Surrogate-model predictions for materials that may not exist.

ML-r2SCAN+rVV10 with HSE06 band edges run on I4/mmm WSi2(001) on Pca21 HfO2(210) (remark: this method failed a lab check) finished: electron injection barrier = 1.81 eV
ML-r2SCAN+rVV10 with HSE06 band edges run on Cmcm YGe(010) on C2/m Al2O3(100) (remark: this method failed a lab check) finished: electron injection barrier = 1.00 eV
ML-r2SCAN+rVV10 with HSE06 band edges run on hexagonal lutetium(0001)/cubic magnesium oxide (100) (remark: this method failed a lab check) finished: electron injection barrier = 1.77 eV
ML-r2SCAN+rVV10 with HSE06 band edges run on I41/amd MoB(001) on R-3m NaLuS2(0001), fit 3 (remark: this method failed a lab check) finished: electron injection barrier = 2.64 eV
ML-r2SCAN+rVV10 with HSE06 band edges run on cubic yttrium phosphide (100)/rhombohedral chromium germanium telluride (0001) (remark: this method failed a lab check) finished: electron injection barrier = 0.15 eV
ML-r2SCAN+rVV10 with HSE06 band edges run on hexagonal copper(II) sulfide (0001)/rhombohedral cadmium cyanamide (01-12) (remark: this method failed a lab check) finished: electron injection barrier = 1.76 eV
ML-r2SCAN+rVV10 with HSE06 band edges run on Fm-3m Pd(110) on I41/amd TaBO4(100) (remark: this method failed a lab check) finished: electron injection barrier = 1.70 eV
ML-r2SCAN+rVV10 with HSE06 band edges run on Cmcm CaAg(111) on R-3m LaCuO2(01-12) (remark: this method failed a lab check) finished: electron injection barrier = 0.78 eV
ML-r2SCAN+rVV10 with HSE06 band edges run on hexagonal beryllium(0001)/cubic cesium zirconium chloride (100) (remark: this method failed a lab check) finished: electron injection barrier = 3.28 eV
ML-r2SCAN+rVV10 with HSE06 band edges run on hexagonal ruthenium(0001)/rhombohedral KHoS2(0001) (remark: this method failed a lab check; 4f levels left out) finished: electron injection barrier = 2.97 eV
ML-r2SCAN+rVV10 with HSE06 band edges run on cubic LuPd(110)/rhombohedral gallium fluoride (10-14) (remark: this method failed a lab check) finished: electron injection barrier = 0.94 eV
ML-r2SCAN+rVV10 with HSE06 band edges run on P6422 TaSi2(0001) on P63mc CdS(10-10) (remark: this method failed a lab check) finished: electron injection barrier = 0.31 eV